Rough figures, taken from calculations and perturbed at random.

The approximate r2SCAN (Ansatz, on a learned potential's structure, coarse mesh) value of the segregation energy per defect for a (11-23) ruthenium grain boundary (form 2) with both the spacious and the compressed lattice site vacant is -1.39 eV.
Checked the approximate HSE06 (Ansatz, on a learned potential's structure, coarse mesh) segregation energy per defect for a (11-23) ruthenium grain boundary (form 2) with both the spacious and the compressed lattice site vacant and got about -1.6 eV.
The value we adopt for the approximate r2SCAN (Ansatz, on a learned potential's structure, mesh ang: 32) segregation energy per defect of model 2 of the Σ5(310) boundary in copper doped with oxygen at interstitial position 2 is -0.5 eV.
The entry for the Ru grain boundary on (20-21) with interstitial hole 3 occupied by S records the approximate r2SCAN segregation energy per defect as about -0.8 eV.
In approximate r2SCAN, the segregation energy per defect associated with a Σ19(331) grain boundary in Cu with O in hole 1 and S for its tight atom is -1.01 eV.
Result for the second configuration of the (10-13) grain boundary in ruthenium with sulfur substituted at the open site, approximate r2SCAN (Ansatz, relaxing) level, segregation energy per defect: -1.46 eV.
Density functional theory with approximate r2SCAN (Ansatz, on a learned potential's structure, mesh ang: 32) puts the segregation energy per defect for a Σ = 17 (530) CSL boundary in copper whose large-volume site is occupied by a substitutional sulfur impurity at -0.79 eV.
The segregation energy per defect for a Σ5 (210) CSL boundary in Ir with Cl-for-Ir substitution at the large-volume site, according to approximate r2SCAN (Ansatz, on a learned potential's structure, grain ang: 14, mesh ang: 24, relaxed ang: 10), is -2.15 eV.
Using approximate r2SCAN, we find that the segregation energy per defect for a Σ5(210) Co GB with S_i at site 1 is about -1.7 eV.
System: a Σ9(221) grain boundary in Cu with C in hole 1 and S for its roomy atom and its tight atom taken out; functional: approximate r2SCAN (Ansatz, relaxing); segregation energy per defect: 0.03 eV.
Here the segregation energy per defect for a (10-14) grain boundary in Ru with vacancies at both the loose site and the tight site is given by approximate r2SCAN (Ansatz, on a learned potential's structure, mesh ang: 32) as -1.73 eV.
With the approximate r2SCAN functional, the segregation energy per defect for a (10-14) grain boundary in ruthenium with fluorine replacing the host atom at the compressed site works out to about -2.3 eV.
In the approximate r2SCAN (Ansatz, on a learned potential's structure, mesh ang: 32) description of a Σ11(332) GB in Cu with interstitial O (site 1) and substitutional S (compressed site), the segregation energy per defect is about -0.53 eV.
The value we adopt for the approximate r2SCAN (Ansatz, on a learned potential's structure, grain ang: 16, mesh ang: 48, relaxed ang: 11) segregation energy per defect of a Σ5(210) Cu GB with S_i at site 1 is about -1.1 eV.
This section concerns a Σ11(113) grain boundary in Mo with C in hole 2, whose segregation energy per defect in approximate r2SCAN (VASP, on a learned potential's structure, grain ang: 15, mesh ang: 32, relaxed ang: 10) is about -1.90 eV.
